# Output of a DFT surrogate for materials that may not exist

We ran ML-r2SCAN on K2Na5BeAs3P2 in P2_1 and found that its shear modulus is 13.8 GPa.